Neural-network predictions for known or invented materials.

GeW₇S₈O₃₂ (space group P1, triclinic) by ML-HSE06 => net moment 0.001 μB/atom